Machine-learning estimates, not calculations

wurtzite AlN, Fe_Al-Se_N complex; ML-predicted HSE06 (remark: shallow levels aren't counted); +1/0 level relative to the VBM: 2.52 eV
silicon, V_Si-Cu_i pair; ML-HSE06 (remark: shallow levels aren't counted); E(0/-1) − E_VBM: 0.66 eV